Rough figures, taken from calculations and perturbed at random

Q: What does approximate HSE06 give for F on O's site in alpha-quartz GeO2?
A: The transition level for +1/-1 relative to the VBM is 4.44 eV.

Task: estimate the approximate HSE06 result for Mg(Ti) diffusing via V(Ti) [-6] in TiO2 (rutile) (remark: 1 of the search's elastic bands or relaxations gave no result, which could hide a lower path; The guest and the vacancy have formal charges of one sign, so they may repel, and be kept together only by the definition).
Answer: long-range migration barrier (in all three dimensions) 1.54 eV

Q: What does approximate HSE06 give for the S-on-O substitution directly beside Hf on the Si sublattice in quartz (SiO2) (P3221) (remark: some electrons of Hf_Si–S_O(-2) may be the host's own; the host may rearrange around Hf_Si–S_O(-2))?
A: The binding energy of the pair in charge state -2 is 1.51 eV.

Q: What does approximate HSE06 give for Au on the Si site next to Ge at a Si site in diamond cubic Si (Fd-3m)?
A: The binding energy (positive if they attract) (Au_Si(0) + Ge_Si(0) → Au_Si–Ge_Si(0)) is 0.49 eV.

Task: estimate the approximate HSE06 result for the 1NN complex of the Ga_Si substitutional defect with the H interstitial in 4H-SiC (P63mc).
Answer: Fermi-level-dependent binding energy at mid-gap 1.52 eV

Task: estimate the approximate HSE06 result for the Al_Ga substitutional defect with F on the N sublattice as its nearest neighbour in wurtzite GaN.
Answer: fixed-charge binding energy (q = +2) 0.39 eV

Q: What does approximate HSE06 give for a single Sc atom replacing Hf immediately neighbouring Ta substituting for Hf in HfO2 (Pca21)?
A: The energy gain upon Sc_Hf(-1) + Ta_Hf(0) → Sc_Hf–Ta_Hf(-1) is 0.3 eV.

Q: What does approximate HSE06 give for the O_Se-H_i complex in bulk 2H-WSe2?
A: The binding energy for O_Se(0) + H_i(0) + e⁻ → O_Se–H_i(-1) is -0.17 eV.

Task: estimate the approximate HSE06 result for Al on Zr's site next to Mg on Zr's site in monoclinic ZrO2 (remark: the host may rearrange around Al_Zr–Mg_Zr(+2); the host may rearrange around Al_Zr–Mg_Zr(+1)).
Answer: position of the +2/+1 level above the VBM 0.49 eV

Q: What does approximate HSE06 give for the first-neighbour pair formed by interstitial N and a single Y atom replacing Al in wurtzite AlN (P63mc)?
A: The 0/-1 level relative to the VBM is 2.25 eV.

Q: What does approximate HSE06 give for a vacant N site next to a H interstitial in orthorhombic Si2N2O (remark: v_N–H_i(0) can rearrange into a lower defect; v_N–H_i can rearrange into a lower defect; v_N(0) can rearrange into a lower defect; v_N can rearrange into a lower defect)?
A: The equilibrium binding energy at mid-gap is 2.61 eV.

Task: estimate the approximate HSE06 result for an extra, interstitial carbon atom in cubic diamond (C).
Answer: -1/-2 level, VBM-referenced 5.26 eV